Output of a DFT surrogate for possibly hypothetical materials.

When orthorhombic zirconium disulfate (No. 62) is calculated with ML-r2SCAN+rVV10, the hole effective mass mh* is 6.5 m_e.

When monoclinic Cs2MnGeCl6 (No. 4) is calculated with ML-r2SCAN+U+rVV10, the hole effective mass mh* is 1.44 m_e.

When NaSCN·2H2O (C2/c) is calculated with ML-r2SCAN+rVV10, the hole effective mass mh* is 4.9 m_e.

We ran ML-r2SCAN+rVV10 on triclinic TlTaOCl4 (No. 1) and found that its hole effective mass mh* is 1.49 m_e.

We ran ML-r2SCAN+rVV10 on rhombohedral Na3Ag3MgBr8 (No. 166) and found that its hole effective mass mh* is 2.03 m_e.

We ran ML-r2SCAN+rVV10 on orthorhombic C2H4N3O4PZn (No. 29) and found that its hole effective mass mh* is 9.7 m_e.

When CaMn2O4 (Cm) is calculated with ML-r2SCAN+U, the hole effective mass mh* is 3.5 m_e.

When rhombohedral AcMo3(AlO3)4 (No. 155) is calculated with ML-r2SCAN+U, the hole effective mass mh* is 8.4 m_e.

We ran ML-HSE06 + SOC on tetragonal Mn3In4Ni3W2N14 (No. 81) and found that its hole effective mass mh* is 2.42 m_e.

We ran ML-r2SCAN+rVV10 on triclinic Ba3Nb3Cu3P5S23 (No. 2) and found that its hole effective mass mh* is 7.7 m_e.

When hexagonal Li3O2 (No. 194) is calculated with ML-DFT-r2SCAN, the hole effective mass mh* is 2.87 m_e.

We ran ML-r2SCAN+rVV10 on trigonal Y2GeBr2 (No. 164) and found that its hole effective mass mh* is 1.00 m_e.

When triclinic Ca2Ge6BHN10 (No. 1) is calculated with ML-DFT-r2SCAN, the hole effective mass mh* is 3.04 m_e.

We ran ML-r2SCAN+rVV10 on rhombohedral CsBaBr3 (No. 161) and found that its hole effective mass mh* is 6.2 m_e.

When orthorhombic CsCuAlF6 (No. 62) is calculated with ML-DFT-r2SCAN, the hole effective mass mh* is 23.8 m_e.

When trigonal FrBiCdCl6 (No. 149) is calculated with ML-r2SCAN+rVV10, the hole effective mass mh* is 12.9 m_e.